README: all listed values are machine-learned estimates of what the stated method would give and should not be cited as calculations or measurements. Some random noise has been added.

For a system consisting of Pd at an interstitial site at the boundary between Si(110) and a film of CoSi2 (remark: an idealized interface), the surrogate r2SCAN bulk-to-interface segregation energy is about -1.4 eV.
Note on the interface between Ce(111) and C54-type TiSi2(111) containing 1.2e15 Zr atoms per square centimetre (remark: this method has passed no lab check, and failed one on pairs that react): relaxed film-substrate work of separation with surrogate r2SCAN+rVV10 is 2.5 J/m^2.
Result for Ca on Hf's site next to H on O's site in HfO2 (Pca21), surrogate HSE06 level, association energy (positive if bound) for neutral pair from neutral constituents: about 2.00 eV.
According to surrogate r2SCAN, the dopant segregation energy (positive if the dopant prefers the semiconductor interior to every interface site) for substitutional Se sitting between the HfRh3 film and the Si(110) surface (remark: an idealized interface) equals -3.46 eV.
The surrogate r2SCAN relaxed work of separation (cost per unit area of detaching the film, with the impurity on the more favourable face) for the Ag(111)/IrO2(110) interface after the addition of O at 0.89 monolayer coverage (remark: not checked against measurements) is about 2.21 J/m^2.
In this work, the binding energy (positive if they attract) (between neutral defects) for a pair made of copper in an interstitial position and fluorine in an interstitial position in o-HfO₂ (Pca2₁, #29) at the surrogate HSE06 level is 4.50 eV.
Surrogate r2SCAN puts the relaxed separation work (lower of the values for leaving the impurity on the film or on the substrate) for the W(110)/Sr-terminated SrVO3(001) stack with 10.3 N atoms per square nanometre between the layers (remark: not checked against measurements) at about 1.0 J/m^2.
The relaxed adhesion energy (work per area to split the interface, minimized over which surface keeps the impurity) for the CuPd(110)/rutile-type GeO2(110) boundary decorated with 9.3e14 O atoms per square centimetre (remark: not checked against measurements), according to surrogate r2SCAN, is 0.24 J/m^2.
The predicted work of adhesion (energy per area to part the interface into relaxed surfaces, leaving the impurity where the energy is lower) for Ag(111) on α-cristobalite-type SiO2(101) with 7.3 atoms of H per square nanometre trapped beneath the film (remark: not checked against measurements), using surrogate r2SCAN, is 0.06 J/m^2.
For the Pd<sub>i</sub>–P<sub>Si</sub> complex in zinc-blende Si<sub>0.5</sub>Ge<sub>0.5</sub> (F-43m, no. 216, an ordered alloy), we find the surrogate HSE06 binding energy (positive if they attract) (between neutral defects) to be 0.41 eV.
System: Se substituting for Si at the interface of a-Ta0.7Ga0.3O2.2 on Si(001) (remark: an idealized interface; a learned potential made the glass); functional: surrogate r2SCAN; best-site segregation energy (interface minus semiconductor interior): about -0.5 eV.
For reference, the surrogate r2SCAN+rVV10 relaxed separation work (lower of the values for leaving the impurity on the film or on the substrate) for an interface holding an amount of O equivalent to 3/4 ML between AgMg(110) and IrO2(100) (remark: this method has passed no lab check, and failed one on pairs that react) is 2.6 J/m^2.
When a cluster of one Te substituted next to a vacancy in germanium with interstitial C attached is treated with surrogate HSE06, the interstitial binding energy (relative to the existing neutral cluster and a distant neutral interstitial, positive if bound) is about 3.0 eV.
Method: surrogate HSE06; property: binding energy (positive if they attract) (between neutral defects); structure: As on O's site next to interstitial Ag in wurtzite BeO (P63mc); value: 5.9 eV.
The binding energy (positive if they attract) (between neutral defects) obtained with surrogate HSE06 for the As-Fe pair (As_O–Fe_i) in α-quartz germanium oxide is about 3.38 eV.
The surrogate HSE06 prediction for the pair binding energy for neutral pair from neutral constituents (> 0 is attractive) of a S atom occupying an O lattice site neighboring an O interstitial (S_O–O_i) in zinc oxide is 0.2 eV.
If you need the segregation energy (final minus initial energy as the dopant leaves the semiconductor interior for the best interface site) for interstitial B at an interface site in the WGe2/Si(001) stack (remark: an idealized interface), surrogate r2SCAN gives -3.9 eV.
The surrogate r2SCAN+rVV10 functional places the relaxed adhesion energy (work per area to split the interface, minimized over which surface keeps the impurity) for WSi2(001) covered first with 3.2 atoms/nm² of F and then with Ga(010) (remark: this method has passed no lab check, and failed one on pairs that react) at about 1.47 J/m^2.
